Rough figures, taken from calculations and perturbed at random.

The transition level above valence band (+3/+2) for a defect pair of carbon substituting for oxygen and indium substituting for hafnium in monoclinic HfO2 (P21/c, No. 14) (remark: the host may rearrange around C_O–In_Hf(+2)), according to approximate PBE0, is 2.78 eV.
Within approximate r²SCAN, the transition level above valence band (-2/-4) for a defect pair of strontium substituting for zirconium and strontium substituting for zirconium in monoclinic ZrO2 (P21/c, No. 14) (remark: the host may rearrange around Sr_Zr–Sr_Zr(-2)) comes to 1.0 eV.
What does approximate r²SCAN give for the transition level above valence band (+2/+1) of a defect pair of germanium substituting for silicon and the oxygen self-interstitial in alpha-quartz SiO2 (P3221, No. 154)? about -0.35 eV.
The entry for a defect pair of gallium substituting for silicon and phosphorus substituting for carbon in 4H-SiC (P63mc, No. 186) (remark: at or just beyond a band edge in HSE06) records the approximate HSE transition level above valence band (+1/0) as about 0.1 eV.
Result for a defect pair of nitrogen substituting for oxygen and a lithium interstitial defect in beta-Ga2O3 (C2/m, No. 12), approximate PBE0 level, transition level above valence band (+2/+1): about 1.69 eV.
The short answer is that the approximate HSE transition level above valence band (-2/-3) for a defect pair of a missing tungsten atom and a hydrogen interstitial defect in 2H-WSe2 (P63/mmc, No. 194) (remark: at or just beyond a band edge in HSE06) is about 1.72 eV.
